Rough figures, taken from calculations and perturbed at random.

In approximate r2SCAN meta-GGA, the unrelaxed work of separation associated with largely disordered CrTl on amorphous Al2O3 with 7 O/nm² between them (remark: a learned potential made the glass) is 1.20 J m⁻².
Estimated unrelaxed work of separation W_sep for a PtTe contact to TiS3 monolayer (approximate r2SCAN+rVV10): 0.51 J m⁻².
The approximate r2SCAN+rVV10 data give the unrelaxed work of separation W_sep for a Ni (111) contact to SnO monolayer as 2.04 J m⁻².
Question: For an Ir (111) contact to h-BN monolayer, what is the unrelaxed work of separation W_sep in approximate r2SCAN+rVV10? Answer: about 0.9 J m⁻².
Checked the approximate r2SCAN meta-GGA unrelaxed work of separation for crystalline W3Mg on amorphous ZrO2 (remark: a learned potential made the glass) and got about 3.0 J m⁻².
Next is Cu3Ta on an a-Al2O3 substrate (remark: a learned potential made the glass), where approximate r2SCAN meta-GGA puts the unrelaxed work of separation at 1.16 J m⁻².
We report the approximate r2SCAN meta-GGA unrelaxed work of separation for MnNi on amorphous Al2O3 (remark: a learned potential made the glass) as 1.36 J m⁻².
In the case of crystalline Mg on an a-Al2O3 substrate (remark: a learned potential made the glass), the unrelaxed work of separation from approximate r2SCAN meta-GGA is 1.3 J m⁻².
The short answer is that the approximate r2SCAN+rVV10 unrelaxed work of separation W_sep for a Pt3Sn (111) contact to GaTe monolayer is 0.66 J m⁻².
The predicted unrelaxed work of separation W_sep for a Cu3Au (111) contact to arsenene monolayer, using approximate r2SCAN+rVV10, is about 0.94 J m⁻².
Method: approximate r2SCAN meta-GGA; property: unrelaxed work of separation; structure: Ni3Hf on an a-HfO2 substrate (remark: a learned potential made the glass); value: about 2.85 J m⁻².
Next is a Cu (100) contact to Sb2Te3 monolayer, where approximate r2SCAN+rVV10 puts the unrelaxed work of separation W_sep at 1.63 J m⁻².
Approximate r2SCAN meta-GGA puts the unrelaxed work of separation for Al3Ti on an a-Al2O3 substrate (remark: a learned potential made the glass) at 1.6 J m⁻².
The approximate r2SCAN+rVV10 unrelaxed work of separation W_sep for a NiSi2 (111) contact to MoTe2 monolayer is about 0.32 J m⁻².
With the approximate r2SCAN+rVV10 functional, the unrelaxed work of separation W_sep for a NiSi2 (110) contact to SnSe2 monolayer works out to 0.1 J m⁻².
